Estimates for ideal, clean interfaces

| compound | theory | remark | interfacial work of separation [J m⁻²] |
|---|---|---|---|
| CrB-type TaB (001)/tetragonal MnPd (101) interface | estimated r2SCAN+rVV10 | - | 3.84 |
| CuAu (101)/B-terminated CuAl2-type W2B (001) stack | estimated r2SCAN+rVV10 | this method has passed no lab check, and failed one on pairs that react | 3.07 |
| tetragonal Cu2CdSiTe4 (001)/tetragonal BaSrTi2O6 (110) [perovskite (100)] interface | estimated r2SCAN+rVV10 | - | 0.56 |
| Fm-3m ZrB12(100) on R-3m Ti5Al2C3(0001) | estimated r2SCAN+rVV10 | - | 5.05 |
| F-43m ZrCoBi(110) on Fm-3m Xe(110) | estimated r2SCAN+rVV10 | - | 0.25 |
| orthorhombic Ti6Ge5 (011)/hexagonal Zn (10-10) interface | estimated r2SCAN+rVV10 | - | 2.57 |
| hexagonal Ho (10-11)/tetragonal LaOF (101) interface | estimated r2SCAN+rVV10 | this method failed a lab check: work of separation | 1.41 |
| Cmcm ScGe(111) on P63/mmc Ho(10-11) | estimated r2SCAN+rVV10 | - | 2.27 |